# Neural-network predictions for known or invented materials

[ML-r²SCAN+rVV10] C2/c BiVO4(010) on P42/mnm Bi2MgO6(100) (remark: this method failed a lab check): interfacial work of separation = 1.5 J m-2
[ML-r2SCAN] Al₅Cu₂Sr (space group P4/mmm): bulk elastic modulus = 76 GPa
[ML-r²SCAN+rVV10] Ca₂Ba₂Te₄As₂S₃ (space group P1̄): bulk elastic modulus = 32 GPa
[ML-r2SCAN] CrPS (space group P213) (remark: without LO-TO splitting): highest phonon wavenumber at q = 0 (without LO–TO splitting) = 433 1/cm